Machine-learning estimates, not calculations

TiSi₂(001) (Fddd)/hexagonal CdSe(101̄0) junction; ML-r2SCAN+rVV10 (remark: this method failed a lab check: work of separation); work per unit area to separate the interface into two free surfaces 1.06 J m⁻²
P2/c ScNbO4(110) on Pm-3m CsAu(110); ML-r2SCAN+rVV10; work per unit area to separate the interface into two free surfaces 0.53 J m⁻²
R3m NiS(02-21) on Ccce AuSn4(010); ML-r2SCAN+rVV10; work per unit area to separate the interface into two free surfaces 0.87 J m⁻²
Pm-3m VTc(100) on Pnma Ru2Si(001); ML-r2SCAN+rVV10; work per unit area to separate the interface into two free surfaces 5.19 J m⁻²
R-3m PtTe(0001) on Pmmn CuTe(001); ML-r2SCAN+rVV10; work per unit area to separate the interface into two free surfaces 0.35 J m⁻²
TiAl(101) on rock salt-type TiN(001); ML-r2SCAN+rVV10 (remark: this method has passed no lab check, and failed one on pairs that react); reversible work per unit area to separate the interface into two free surfaces 2.05 J m⁻²
Au(111) on Zr-terminated 211 MAX-type Zr₂SnC(0001); ML-r2SCAN+rVV10 (remark: this method has passed no lab check, and failed one on pairs that react); reversible work per unit area to separate the interface into two free surfaces 3.92 J m⁻²
Pt₂Ge₃(001)/InN(101̄0) junction; ML-r2SCAN+rVV10 (remark: this method failed a lab check: work of separation); work per unit area to separate the interface into two free surfaces 2.39 J m⁻²
Sr₂Ru₃O₁₀(100)/WSi₂(001) junction; ML-r2SCAN+rVV10; work per unit area to separate the interface into two free surfaces 2.49 J m⁻²
Bi₂Te₃(0001)/GeSe(001) junction; ML-r2SCAN+rVV10; work per unit area to separate the interface into two free surfaces 0.23 J m⁻²
P21/m TaSe3(10-2) on Fd-3m YNi2(110); ML-r2SCAN+rVV10; work per unit area to separate the interface into two free surfaces 2.25 J m⁻²
Fe(110)/Cu₆Sn₅(001) junction; ML-r2SCAN+rVV10; work per unit area to separate the interface into two free surfaces 2.79 J m⁻²
Y₂C(101̄4)/HfMo₂(100) junction; ML-r2SCAN+rVV10; work per unit area to separate the interface into two free surfaces 3.39 J m⁻²
NaCl(100)/BiI₃(011̄2) junction; ML-r2SCAN+rVV10; work per unit area to separate the interface into two free surfaces 0.21 J m⁻²
HoTl(111)/Nb₃Si₂(110) junction; ML-r2SCAN+rVV10; work per unit area to separate the interface into two free surfaces 3.15 J m⁻²
PtSe₂(0001)/Ni₃P(100) junction; ML-r2SCAN+rVV10; work per unit area to separate the interface into two free surfaces 1.37 J m⁻²
monoclinic BiVO₄(010)/Nd₂O₃(011̄1) junction; ML-r2SCAN+rVV10; work per unit area to separate the interface into two free surfaces 1.37 J m⁻²
I41/a CaZnF4(112) on R-3m RbDyO2(10-14); ML-r2SCAN+rVV10; work per unit area to separate the interface into two free surfaces 0.9 J m⁻²
Imm2 SrSi6N8(010) on Pbcm TlF(100); ML-r2SCAN+rVV10; work per unit area to separate the interface into two free surfaces 0.37 J m⁻²
P63/mmc Tc(10-11) on Pna21 ZnSiN2(010); ML-r2SCAN+rVV10 (remark: this method failed a lab check: work of separation); work per unit area to separate the interface into two free surfaces 3.04 J m⁻²
Zr₃Te(110)/InGaAs₂(001) [zincblende (100)] junction; ML-r2SCAN+rVV10 (remark: this method failed a lab check: work of separation); work per unit area to separate the interface into two free surfaces 3.33 J m⁻²
Na(111)/V₆C₅(0001) junction; ML-r2SCAN+rVV10; work per unit area to separate the interface into two free surfaces 1.49 J m⁻²
Mo₅Ge₃(110)/rhombohedral InSe(0001) junction; ML-r2SCAN+rVV10 (remark: this method failed a lab check: work of separation); work per unit area to separate the interface into two free surfaces 1.25 J m⁻²
Pm-3m TbMg(111) on P63/mmc Er(0001); ML-r2SCAN+rVV10; work per unit area to separate the interface into two free surfaces 2.09 J m⁻²
P-6m2 TaN(10-11) on P63mc InN(11-20); ML-r2SCAN+rVV10 (remark: this method failed a lab check: work of separation); work per unit area to separate the interface into two free surfaces 3.71 J m⁻²
Hf₃AlN(001)/LiPd(101̄0) junction; ML-r2SCAN+rVV10; work per unit area to separate the interface into two free surfaces 3.67 J m⁻²
P-62m Pt2Ge(11-21) on Pm-3m YbPd(111); ML-r2SCAN+rVV10; work per unit area to separate the interface into two free surfaces 2.95 J m⁻²
Cr₃C(010)/LuPd(100) junction; ML-r2SCAN+rVV10; work per unit area to separate the interface into two free surfaces 3.98 J m⁻²
Pd₂Si(101̄0)/Ti₅Si₄(101) junction; ML-r2SCAN+rVV10; work per unit area to separate the interface into two free surfaces 3.74 J m⁻²
PaIr₃(100)/YCuS₂(100) junction; ML-r2SCAN+rVV10 (remark: this method failed a lab check: work of separation); work per unit area to separate the interface into two free surfaces 2.16 J m⁻²
Rh(001) on Al₂O₃(112̄0) (corundum type); ML-r2SCAN+rVV10 (remark: this method failed a lab check: a work of adhesion's change between two substrates); reversible work per unit area to separate the interface into two free surfaces 1.62 J m⁻²
FeP₂(010)/Ba₃SiO₅(110) junction; ML-r2SCAN+rVV10; work per unit area to separate the interface into two free surfaces 1.25 J m⁻²